Calculated results with some random noise added

- polar orthorhombic HfO2 in Pca21, scandium substituting for hafnium paired with substitutional silicon on the hafnium sublattice: approximate HSE06 binding energy (positive if they attract) (Sc_Hf(-1) + Si_Hf(0) → Sc_Hf–Si_Hf(-1)) 0.06 eV